Machine-learning estimates, not calculations

V<sub>2</sub>AlC(0001)/ScNiBi(110) stack by ML-estimated r2SCAN+rVV10 (remark: this method failed a lab check: work of separation) → interfacial work of separation 3.2 J/m^2
NdZn(111)/LaZn<sub>5</sub>(0001) stack by ML-estimated r2SCAN+rVV10 → interfacial work of separation 2.78 J/m^2
Ta<sub>2</sub>C(01-11)/RuO<sub>2</sub>(101) stack by ML-estimated r2SCAN+rVV10 → interfacial work of separation 3.79 J/m^2
P-4m2 Si3Ge(110) [diamond structure (100)] on Pnma CaSnO3(010) by ML-estimated r2SCAN+rVV10 → interfacial work of separation 2.56 J/m^2
CoSi(100)/NiSi(001) stack by ML-estimated r2SCAN+rVV10 → interfacial work of separation 3.06 J/m^2
Cs<sub>2</sub>S<sub>3</sub>(110)/Ag<sub>2</sub>BaSnS<sub>4</sub>(010) stack by ML-estimated r2SCAN+rVV10 → interfacial work of separation 0.37 J/m^2
TaRu(111)/ScPd<sub>3</sub>(110) stack by ML-estimated r2SCAN+rVV10 → interfacial work of separation 4.71 J/m^2
Im-3m Na(110) on P4/mbm Nb3B2(111) by ML-estimated r2SCAN+rVV10 → interfacial work of separation 1.57 J/m^2
ScB<sub>12</sub>(110)/ZrW<sub>2</sub>(110) stack by ML-estimated r2SCAN+rVV10 → interfacial work of separation 6.55 J/m^2
YSi(001)/Sn(100) stack by ML-estimated r2SCAN+rVV10 → interfacial work of separation 1.51 J/m^2
Ni<sub>2</sub>B(110)/ZrTe<sub>3</sub>(10-1) stack by ML-estimated r2SCAN+rVV10 → interfacial work of separation 2.34 J/m^2
CoGe(110)/AgAlTe<sub>2</sub>(103) stack by ML-estimated r2SCAN+rVV10 (remark: this method failed a lab check: work of separation) → interfacial work of separation 1.71 J/m^2
BaPdS<sub>2</sub>(010)/YCuO<sub>2</sub>(10-10) stack by ML-estimated r2SCAN+rVV10 → interfacial work of separation 0.75 J/m^2
Nb<sub>2</sub>Se<sub>9</sub>(001)/InN(11-20) stack by ML-estimated r2SCAN+rVV10 → interfacial work of separation 0.64 J/m^2
PbSb<sub>2</sub>O<sub>6</sub>(10-12)/cubic ZnS(100) stack by ML-estimated r2SCAN+rVV10 → interfacial work of separation 1.63 J/m^2
Pm-3m SrHg(100) on Cmc21 Bi2SiO5(100) by ML-estimated r2SCAN+rVV10 (remark: this method failed a lab check: work of separation) → interfacial work of separation 2.54 J/m^2
InF<sub>3</sub>(10-14)/GdAlO<sub>3</sub>(100) stack by ML-estimated r2SCAN+rVV10 → interfacial work of separation 3.11 J/m^2
CdZnTe<sub>2</sub>(112) [zincblende (110)]/MgCl<sub>2</sub>(0001) stack by ML-estimated r2SCAN+rVV10 → interfacial work of separation 0.15 J/m^2
NaF(100)/SrCO<sub>3</sub>(101) stack by ML-estimated r2SCAN+rVV10 → interfacial work of separation 0.33 J/m^2
Sb<sub>2</sub>Te<sub>3</sub>(0001)/zinc-blende BN(110) stack by ML-estimated r2SCAN+rVV10 → interfacial work of separation 0.34 J/m^2
R-3 ZnPtF6(01-12) on R-3m NaScO2(0001) by ML-estimated r2SCAN+rVV10 → interfacial work of separation 1.01 J/m^2
ZrB<sub>2</sub>(10-11)/WSi<sub>2</sub>(110) stack by ML-estimated r2SCAN+rVV10 → interfacial work of separation 3.8 J/m^2
CoB(001)/cubic HfO<sub>2</sub>(111) stack by ML-estimated r2SCAN+rVV10 (remark: this method failed a lab check: work of separation) → interfacial work of separation 1.49 J/m^2
Hf<sub>3</sub>Si<sub>2</sub>(111)/Mo(111) stack by ML-estimated r2SCAN+rVV10 → interfacial work of separation 4.4 J/m^2